Mg5Zn9 (I-4m2)
functional: ML-r²SCAN
lowest unscreened intraband plasma energy over electric-field directions: 4.95 eV

Hf₆PtSb₂ (P6̄2m)
functional: ML-r²SCAN
lowest unscreened intraband plasma energy over electric-field directions: 1.69 eV

Hf₆In₂CN (P4/mmm)
functional: ML-r²SCAN
lowest unscreened intraband plasma energy over electric-field directions: 3.01 eV

YAg₂Ir₃ (P6/mmm)
functional: ML-r²SCAN
lowest unscreened intraband plasma energy over electric-field directions: 3.43 eV

Mg₄ZnSr₇ (P3̄m1)
functional: ML-r²SCAN
lowest unscreened intraband plasma energy over electric-field directions: 2.53 eV

Ni₄Zn₃In (R3̄m)
functional: ML-r²SCAN
lowest unscreened intraband plasma energy over electric-field directions: 5.66 eV

TaPd₈Au₂ (C2/m)
functional: ML-r²SCAN
lowest unscreened intraband plasma energy over electric-field directions: 3.15 eV

LaPdAl2Sb (I4mm)
functional: ML-r²SCAN
lowest unscreened intraband plasma energy over electric-field directions: 2.54 eV

iron rhodium (Cmmm)
functional: ML-r²SCAN
lowest unscreened intraband plasma energy over electric-field directions: 4.77 eV

Hf₄Bi₂CSb (P3̄m1)
functional: ML-r²SCAN
lowest unscreened intraband plasma energy over electric-field directions: 2.79 eV

LaZn₄Ge (C2/m)
functional: ML-r²SCAN
lowest unscreened intraband plasma energy over electric-field directions: 3.80 eV

FeGa₂Cu (R3̄m)
functional: ML-r²SCAN
lowest unscreened intraband plasma energy over electric-field directions: 2.65 eV

Sc₂ZnLu₂ (Cmmm)
functional: ML-r²SCAN
lowest unscreened intraband plasma energy over electric-field directions: 2.08 eV

La₂Pd₄In₂Al (I4/mmm)
functional: ML-r²SCAN
lowest unscreened intraband plasma energy over electric-field directions: 3.88 eV

Nb₂CoPd (P4/mmm)
functional: ML-r²SCAN
lowest unscreened intraband plasma energy over electric-field directions: 4.55 eV

Li₂₁HfIn₃CoAs₇ (Cm)
functional: ML-r²SCAN
lowest unscreened intraband plasma energy over electric-field directions: 0.62 eV